Formula  Space group  Case  Theory  Remark  Result
Ca2MgTi2O7  P-421m  -  ML-GW (G0W0@r2SCAN)  -  estimated smallest valence-to-conduction band separation at the same k-point 5.60 eV
Mg5GaSbN6  #31  -  ML-r2SCAN meta-GGA  -  refractive index 2.21
HfRhPdIn  F-43m  -  ML-r2SCAN meta-GGA  -  550 nm reflectance 36.7 %
Ca3Nb16O23  #65  neutral Ca vacancy (V_Ca), Ca-rich  ML-r2SCAN meta-GGA  -  ΔM_tot 0.01 Bohr magnetons
YScCu2Sn2Rh6  #147  -  ML-r2SCAN meta-GGA  -  ħω_p (intraband, unscreened) 3.32 eV
Lu2NiMnO6  #15  -  ML-r2SCAN+U  -  pressure coefficient of the band gap dE_g/dP 15 meV/GPa
Sr4Ag7Bi2B6Au  #35  -  ML-r2SCAN+rVV10  -  550 nm reflectance 44.9 %
HgAs2  P-3m1  -  ML-GW (G0W0@r2SCAN)  -  estimated SOC-corrected band gap 0.83 eV
CdZnSe2  #31  Pm substituting for Cd (Pm_Cd)  ML-r2SCAN+rVV10 with HSE06 band edges  further charges may be stable; 4f levels left out  (0/1+) CTL below the CBM 0.00 eV
Sc4GeCu3  #123  -  ML-r2SCAN meta-GGA  -  interband imaginary permittivity ε″ at 5 eV 9.5
LaTe3AlTc3P12  #11  -  ML-r2SCAN+U  -  net spin moment 0.000 μ_B/atom
K4Na3Li3Ga2O8  #166  -  ML-r2SCAN+SOC  -  SOC-corrected r2SCAN band gap 3.39 eV
Ga2Se2S  #44  -  ML-r2SCAN+rVV10 and r2SCAN  -  max. longitudinal piezo coefficient e 0.24 C/m²
Bi4MnS7  #12  -  ML-r2SCAN+rVV10 and PBEsol+U  -  frequency ω of the strongest infrared-active mode 83 cm^-1
SiP2  #55  C substituting for P (C_P)  ML-HSE06 hybrid DFT  further charges may be stable  (1-/0) CTL below the CBM 1.14 eV
amorphous B55Ti24Si17Al4 oxide  -  -  ML-r2SCAN with HSE06's shift  a learned potential made the glass; this method failed a lab check  RI at 633 nm 1.682